Surrogate-model predictions for materials that may not exist (not calculations):

MgNiRhAs2 (P4/nmm) | ML-r²SCAN | elastic modulus c66 42 GPa
TlSnBr4 (P1) | ML-r²SCAN | magnetic moment per atom 0.00 μB per atom
Ca3Rh4Ge4 (Immm) | ML-r²SCAN | Q_LSP (−ε′/ε″) at 633 nm 0.3
LiMo2SbSe8 (C2/c) | ML-r2SCAN + SOC | band gap Eg including spin-orbit coupling (r2SCAN) 0.7 eV